Predictions of a model fitted to DFT for known or invented materials:

K2NaSb (Fm-3m), Sb vacancy, in the growth that favours it most by ML-r2SCAN+rVV10 with HSE06 band edges (remark: further charges may be stable) => formation energy with Fermi level in mid gap 0.7 eV